## P63/mmc Sc2O2S(0001) on P-4m2 InGaSb2(112) [zincblende (110)]
ML-r²SCAN+rVV10 with HSE06 band edges results
valence band offset of Sc2O2S with respect to InGaSb2: -1.88 eV

## monoclinic gallium oxide (100) deposited on cubic gallium phosphide (100)
ML-r²SCAN+rVV10 with HSE06 band edges results
valence band offset of Ga2O3 with respect to GaP: -3.17 eV

## tetragonal tin monoxide (001) deposited on cubic sodium selenide (111)
ML-r²SCAN+rVV10 with HSE06 band edges results
valence band offset of SnO with respect to Na2Se: 0.46 eV

## orthorhombic SrN6(011) deposited on cubic cadmium sulfide (110)
ML-r²SCAN+rVV10 with HSE06 band edges results
valence band offset of SrN6 with respect to CdS: -0.77 eV

## P-3m1 MgBr2(0001) on Pnma GdAlO3(001)
ML-r²SCAN+rVV10 with HSE06 band edges results
remark: 4f levels left out
valence band offset of MgBr2 with respect to GdAlO3: -0.91 eV

## Pnma YF3(101) on I-4 Cu2ZnSnS4(100)
ML-r²SCAN+rVV10 with HSE06 band edges results
valence band offset of YF3 with respect to Cu2ZnSnS4: -5.11 eV

## orthorhombic distrontium germanide (001) deposited on cubic rubidium bromide (100)
ML-r²SCAN+rVV10 with HSE06 band edges results
valence band offset of Sr2Ge with respect to RbBr: 4.78 eV

## orthorhombic barium iodide (101) deposited on rhombohedral barium hexafluorotitanate (11-20)
ML-r²SCAN+rVV10 with HSE06 band edges results
valence band offset of BaI2 with respect to BaTiF6: 4.58 eV